Learned estimates of DFT results.

According to ML-r²SCAN+rVV10 with HSE06 band edges, zinc (10-10)/ML platinum disulfide (remark: this method failed a lab check) has an electron barrier of 0.78 eV.
At the ML-r²SCAN+rVV10 with HSE06 band edges level, monolayer BiOBr on TiC(100) (remark: this method failed a lab check) shows an electron barrier of -0.20 eV.
According to ML-r²SCAN+rVV10 with HSE06 band edges, vanadium ditelluride/ML lead iodide (remark: this method failed a lab check) has an electron barrier of 0.61 eV.
At the ML-r²SCAN+rVV10 with HSE06 band edges level, monolayer ZrNCl on Zn(0001) (remark: this method failed a lab check) shows an electron barrier of 0.20 eV.
According to ML-r²SCAN+rVV10 with HSE06 band edges, magnesium (10-10)/ML tin monoxide (remark: this method failed a lab check) has an electron barrier of 1.48 eV.
According to ML-r²SCAN+rVV10 with HSE06 band edges, tin (100)/ML zirconium disulfide (remark: this method failed a lab check) has an electron barrier of 0.32 eV.
At the ML-r²SCAN+rVV10 with HSE06 band edges level, Td-WTe₂/ML platinum diselenide (remark: this method failed a lab check) shows an electron barrier of 0.74 eV.
At the ML-r²SCAN+rVV10 with HSE06 band edges level, monolayer SnSe on PtTe (remark: this method failed a lab check) shows an electron barrier of 1.23 eV.
According to ML-r²SCAN+rVV10 with HSE06 band edges, tantalum carbide (100)/ML tin selenide (remark: this method failed a lab check) has an electron barrier of 0.36 eV.
According to ML-r²SCAN+rVV10 with HSE06 band edges, monolayer PtSe2 on TiTe2 (remark: this method failed a lab check) has an electron barrier of 0.89 eV.
At the ML-r²SCAN+rVV10 with HSE06 band edges level, monolayer MoS2 on Cr(110) (remark: this method failed a lab check) shows an electron barrier of 0.85 eV.
At the ML-r²SCAN+rVV10 with HSE06 band edges level, monolayer ZrS2 on Cu(100) (remark: this method failed a lab check) shows an electron barrier of 0.37 eV.
At the ML-r²SCAN+rVV10 with HSE06 band edges level, vanadium (110)/ML platinum disulfide (remark: this method failed a lab check) shows an electron barrier of 1.86 eV.
At the ML-r²SCAN+rVV10 with HSE06 band edges level, nickel monoaluminide (110)/ML bismuth telluride (remark: this method failed a lab check) shows an electron barrier of -0.73 eV.
According to ML-r²SCAN+rVV10 with HSE06 band edges, tantalum diselenide/ML arsenene (remark: this method failed a lab check) has an electron barrier of 1.68 eV.
At the ML-r²SCAN+rVV10 with HSE06 band edges level, molybdenum (110)/ML tin selenide (remark: this method failed a lab check) shows an electron barrier of 0.70 eV.